Estimates from a network trained on simulations for real and hypothetical materials.

When cubic NaAuSb (#216) is calculated with ML-r²SCAN, the enthalpy of formation is -0.32 eV atom⁻¹.
We ran ML-r²SCAN on the hexagonal Nb3Se3S (10-11) surface (#176) and found that its WF is 4.69 eV.
We ran ML-r²SCAN on Cu in dilute solid solution in cubic elemental tin (Sn) (#227) and found that its impurity solution energy relative to its pure element is 1.29 eV.
When the zinc sulfide (001)–Au3In interface is calculated with ML-r²SCAN, the interfacial energy γ is 0.52 J m⁻².
When (SiO2)0.588(TiO2)0.381(Sc2O3)0.031 glass is calculated with an ML model of a learned potential, the ρ_mass is 2.78 g/cc.
When (ZnO)0.55(GeO2)0.24(WO3)0.12(ZrO2)0.09 glass is calculated with ML-r2SCAN+rVV10 (remark: a learned potential made the glass), the E is 79 GPa.
When tetragonal Mn5VTe3S3 (#141) is calculated with ML-r2SCAN+rVV10 (remark: without LO-TO splitting), the top zone-centre optical mode is 343 cm⁻¹.
We ran ML-r²SCAN on (SiO2)0.76(MgO)0.14(TeO2)0.1 glass (remark: a learned potential made the glass) and found that its static k value is 5.26.
We ran ML-HSE06 on trigonal Sr2CeRuO6 (#164) and found that its estimated bandgap is 1.41 eV.
When amorphous Si56Mo33Mg11 oxide is calculated with ML-r2SCAN with HSE06's shift (remark: a learned potential made the glass; this method failed a lab check), the estimated optical band gap (Tauc) is 4.29 eV.
When orthorhombic Sr2NiGe3 (#25) is calculated with ML-r2SCANh, the estimated bandgap is 0.00 eV.
We ran ML-r2SCAN+rVV10 on antifluorite potassium telluride (111) deposited on orthorhombic phosphorus (010) (remark: this method failed a lab check) and found that its interface separation energy is 0.28 J m⁻².
We ran ML-HSE06 + spin-orbit coupling on Si0.90625Sn0.09375/Si0.75Ge0.25 on Si0.25Ge0.75(001) (remark: this method failed a lab check) and found that its conduction band lineup (Si0.75Ge0.25 measured from Si0.90625Sn0.09375) is -0.01 eV.
We ran ML-r²SCAN on monoclinic Ba2AgAu4Si3 (#3) and found that its G-modulus is 28.3 GPa.
When the cubic Rb2MgVF6 (210) surface (#225) (from the bulk band edges) is calculated with ML-r2SCAN+U, the ionization potential (IP) is 3.00 eV.
When Si0.69Ti0.22La0.09O1.039N0.61 glass is calculated with ML-r²SCAN (remark: a learned potential made the glass), the energy of formation is -2.27 eV atom⁻¹.